Rough figures, taken from calculations and perturbed at random.

Result for Ge_Al or Ge_In at the In0.5Al0.5As/InP(001) interface (1.43×10¹⁴ cm⁻²), approximate DFT (r2SCAN) level, energy of segregation to the interface from within In0.5Al0.5As: about 0.0 eV.
We consider antimony substituted for germanium or silicon at the interface of Ge grown on Si(110) (1.59×10¹⁴ cm⁻²), for which the approximate hybrid DFT (HSE06) interfacial segregation energy (Si bulk reference) is about 0.01 eV.
When interstitial Li at the Ge/Si0.25Ge0.75(001) interface (0.79×10¹⁴ cm⁻²) (remark: the alloy is an ordered stand-in) is treated with approximate DFT (r2SCAN), the energy of segregation to the interface from within Si0.25Ge0.75 is about -0.02 eV.
In this work, the energy of segregation to the interface from within GaAs for Fe in place of Ga or In at the interface of In0.5Ga0.5P on GaAs(001) (1.56×10¹⁴ per cm²) at the approximate DFT (r2SCAN) level is -0.2 eV.
Question: For Ga replacing Ge or Si at the interface between Si0.75Ge0.25 and the Si(001) substrate (0.84×10¹⁴ cm⁻²) (remark: the alloy is an ordered stand-in), what is the interfacial segregation energy (Si bulk reference) in approximate DFT (r2SCAN)? Answer: -0.08 eV.
For silicon incorporated on aluminum, gallium or indium sites at the interface between In0.5Al0.5As and the In0.5Ga0.5As(001) substrate (1.44×10¹⁴ cm⁻²), we find the approximate DFT (r2SCAN) energy of segregation to the interface from within In0.5Ga0.5As to be 0.08 eV.
Approximate DFT (r2SCAN) puts the energy of segregation to the interface from within In0.5Ga0.5P for B in place of Al, Ga or In at the interface of In0.5Al0.5P on In0.5Ga0.5P(001) (1.55×10¹⁴ per cm²) at about -0.02 eV.
The value we adopt for the approximate DFT (r2SCAN) energy of segregation to the interface from within In0.25Ga0.75As of C in place of As at the interface of In0.25Ga0.75As on GaAs(001) (0.78×10¹⁴ per cm²) is 0.0 eV.
Approximate DFT (r2SCAN) puts the energy of segregation to the interface from within Si0.5Ge0.5 for Sb in place of Ge or Si at the interface of Si0.5Ge0.5 on Si(001) (1.69×10¹⁴ per cm²) (remark: the alloy is an ordered stand-in) at -0.1 eV.
In approximate DFT (r2SCAN), the energy of segregation to the interface from within Al0.25Ga0.75As associated with the Al0.25Ga0.75As/GaAs(001) heterostructure with an interfacial As atom replaced by Sb (0.78×10¹⁴ cm⁻²) is -0.1 eV.
